Neural-network predictions (not calculations).

Formula, Space group, Theory, Result
Ti4HfOsN5, P4/nmm, ML-r2SCAN, magnetisation 0.018 T
Ba7HfTlZn8In16Pd7, P1, ML-r2SCAN, daylight through a 10 nm film 25.4 %
Nb2HfBaO8, P2, ML-r2SCAN, largest longitudinal g 43 mV m/N
RaSi7P10, P1, ML-r2SCAN, largest shear d 5.6 pC/N
Nb4InBi, I4mm, ML-r²SCAN+rVV10, reflectance (550 nm) 52.7 %
CuSc3O6, Imma, ML-HSE06, reflectance below the gap 0.147
Zr2PaTaIrRu, P3m1, ML-r2SCAN, log moment slope with log volume 4.95
CrBF6, P2_1/m, ML-r²SCAN+U, distance to the next conduction band of its spin 0.01 eV